Estimates, from a fitted model

ML-estimated band gap [eV]:
Ge0.13Sn0.87S: 1.2
NaYbO1.4S0.6: 3.4
Na1.35K1.65Bi2P3O12 (space group C2/c): 3.7
Cd0.41Hg0.59Te: 0.35
Na2MoSe4: 1.7
Be3AlZn10AgSe15: 2.8
HoFe0.53Cr0.47O3: 1.9
NaTbGeSb6Se13: 1.0